Calculated results with some random noise added

compound	space group	system	theory	remark	result
hexagonal BN	-	magnesium replacing boron (MgB)	approximate DFT-HSE06	-	(0/−1) charge transition level above the VBM 2.01 eV
monoclinic HfO₂	-	copper–lutetium defect pair (Cuᵢ–Lu_Hf)	approximate DFT-HSE06	-	complex binding energy (EF = Ev + Eg/2, positive = bound) 0.45 eV
hexagonal GaN	-	arsenic–aluminum defect pair (AsN–AlGa)	approximate DFT-HSE06	-	(+1/0) charge transition level above the VBM 0.64 eV
SnO₂	P4₂/mnm	diffusion of interstitial chlorine, rutile, -1 charge state	approximate DFT-r2SCAN	-	E_mig along [0 0 1] 0.3 eV
ordered Hf₀.₅Zr₀.₅O₂	Pc	vacancy–tungsten defect pair (VO–WHf), an ordered alloy	approximate DFT-HSE06	some electrons of W_Hf–v_O(-3) may be the host's own; some electrons of W_Hf(-3) may be the host's own	complex binding energy (W_Hf⁻³ + V_O⁰ -> (W_Hf-V_O)⁻³, positive = bound) 1.14 eV
Nb	Im-3m	diffusion of the Al_Nb-V_Nb complex, bcc	approximate DFT-r2SCAN	-	migration barrier in all three dimensions 0.28 eV
rhombohedral LaAlO₃	R-3c	silicon–calcium defect pair (SiAl–CaLa)	approximate DFT-HSE06	-	complex binding energy (Ca_La⁰ + Si_Al⁺¹ -> (Ca_La-Si_Al)⁺¹, positive = bound) -0.12 eV
4H-SiC	-	fluorine replacing carbon (FC)	approximate DFT-HSE06	-	(+1/0) charge transition level above the VBM 2.64 eV
Si	Fd-3m	Ta migration by the interstitial mechanism, diamond-cubic, charge +1, unpaired electrons: 2	approximate DFT-r2SCAN	-	migration barrier in all three dimensions 1.83 eV
zincblende Si₀.₅Ge₀.₅	F-43m	antimony–antimony defect pair (SbSi–SbSi), an ordered alloy	approximate DFT-HSE06	-	complex binding energy (p-type limit, EF = Ev, positive = bound) -0.22 eV
corundum (Al₂O₃)	-	nitrogen–hafnium defect pair (NO–HfAl)	approximate DFT-HSE06	-	complex binding energy (Hf_Al⁺¹ + N_O⁺¹ -> (Hf_Al-N_O)⁺², positive = bound) -0.47 eV
InGaZnO4	P2/m	Al on Ga's site next to Al on Ga's site, an ordered alloy	approximate DFT-HSE06	-	complex binding energy (Al_Ga⁰ + Al_Ga⁰ -> (Al_Ga-Al_Ga)⁰, positive = bound) -0.32 eV